This document contains no calculations or measurements, only machine-learned estimates of what each named method would give. Some random noise has been added.

The ML-predicted HSE06 number for the trap binding energy (last interstitial only, all species neutral, positive if trapped) of the Zn_i defect trapped by the vacancy-dopant cluster As2V in Ge (Fd-3m) is 4.7 eV.
ML-predicted HSE06 predicts the pair binding energy (neutral charge states, negative if unbound) for substitutional Bi on the Ge site with Al at an interstitial site as its nearest neighbour in SiGe (F-43m) to be 0.3 eV.
Going by ML-predicted HSE06, the defect binding energy (pair and separate parts all uncharged, positive means bound) for La occupying one Ge site in the first coordination shell of Ta occupying one Si site in SiGe should be 3.42 eV.
The neutral-pair binding energy for one S atom in place of a host Si atom and P at a site normally held by Si on neighbouring sites in SiGe (F-43m), according to ML-predicted HSE06, is 0.6 eV.
Question: For a monovacancy with three In substituted in its first shell in Ge (Fd-3m) with an extra Ti atom between lattice sites attached (remark: all defects neutral), what is the binding energy of the added interstitial in ML-predicted HSE06? Answer: about 1.63 eV.
Turning to the PBV complex in silicon, the ML-predicted HSE06 total binding energy (neutral cluster relative to all its separate neutral parts, positive if bound) amounts to 2.25 eV.
As for Si (Fd-3m) containing a single Hf interstitial attached to the In3V complex, the neutral-interstitial binding energy with ML-predicted HSE06 comes out at 1.5 eV.
Result for the nearest-neighbour configuration of a single Be atom replacing Si and substitutional Pt on the Si site in silicon, ML-predicted HSE06 level, pairing energy (isolated neutral defects minus neutral pair, positive if bound): about 0.5 eV.
Next is the Pd_i defect in the first coordination shell of the Pd_Si substitutional defect in SiGe, where ML-predicted HSE06 puts the association energy (energy released on pairing, with all species neutral) at 1.99 eV.
